Every entry in this file is a machine-learned estimate of what the listed functional would return, not a calculated or measured result. Some random noise has been added.

The relaxed separation work obtained with surrogate DFT (r2SCAN) for the Re(0001)/VB(111) interface with sulfur at a coverage of 0.31 ML (remark: not checked against measurements) is 2.1 J m⁻².
At the surrogate r2SCAN+rVV10 level, the separation energy per unit area (after relaxation, impurity kept on the side that minimizes the energy) for Au(111) on RhSi(001) with a sheet density of 1.2e15 carbon atoms per cm² between them (remark: this method has passed no lab check, and failed one on pairs that react) is 0.7 J m⁻².
Within the surrogate DFT (r2SCAN) approximation, the relaxed separation work (lower of the values for leaving the impurity on the film or on the substrate) for Nb(110) on NbB(111) with hydrogen impurities at 1.2e15 cm⁻² between them (remark: not checked against measurements) takes the value 3.2 J m⁻².
Within the surrogate r2SCAN+rVV10 approximation, the relaxed interfacial work of separation for ZrO2-terminated BaZrO3(001) coated with Sb(0001), with chlorine at 6.5 atoms per nm² at the boundary (remark: this method failed a lab check: a work of adhesion's change between two substrates) takes the value 0.6 J m⁻².
Modelling an interface holding 6.2e14 atoms/cm² of hydrogen between W(110) and La2SiO5(-101) (remark: this method failed a lab check: a work of adhesion's change between two substrates) with surrogate r2SCAN+rVV10, one finds that the relaxed film-substrate work of separation is about 1.03 J m⁻².
Modelling PtSi(011) coated with TiN(001), with 4.3 atoms of oxygen per square nanometre at the boundary (remark: this method has passed no lab check, and failed one on pairs that react) with surrogate r2SCAN+rVV10, one finds that the impurity-modified work of separation is 1.84 J m⁻².
Property: relaxed film-substrate work of separation; system: a layer of Sb(0001) on a substrate of La2SiO5(100) with 1.9e14 atoms/cm² of oxygen sandwiched between them (remark: not checked against measurements); surrogate DFT (r2SCAN) value: 0.2 J m⁻².
Here the interfacial work of separation (both surfaces relaxed, impurity retained by the one that binds it more strongly) for Co(0001) on BaO(001) with 1.2e15 sulfur atoms per square centimetre where the two meet (remark: not checked against measurements) is given by surrogate DFT (r2SCAN) as about 0.25 J m⁻².
The surrogate r2SCAN+rVV10 number for the relaxed separation energy per unit area of TiN(001) in contact with Ta2C(01-12) across an interface containing silicon at 0.25 monolayer coverage (remark: this method has passed no lab check, and failed one on pairs that react) is 1.4 J m⁻².
Estimated relaxed separation energy per unit area for an overlayer of Pd(001) on baddeleyite-structured HfO2(-111) with 2.3 nitrogen atoms per square nanometre at the buried interface (remark: not checked against measurements) (surrogate DFT (r2SCAN)): 0.4 J m⁻².
As for the Ca(111)/N-terminated Ta2N(11-21) interface with chromium at 0.38 monolayer coverage (remark: this method has passed no lab check, and failed one on pairs that react), the work of separation (relaxed separated slabs minus the joined interface, per unit area, with the impurity on its preferred side) with surrogate r2SCAN+rVV10 comes out at about 2.0 J m⁻².
